{"compound": "MgZr3Mn3ZnC3", "space_group": "Pm-3m", "method": "ML-DFT-r2SCAN", "unscreened plasma frequency [eV]": 2.14}
{"compound": "hexagonal intermetallic GdMgPd", "space_group": "No. 189", "method": "ML-DFT-r2SCAN", "unscreened plasma frequency [eV]": 3.09}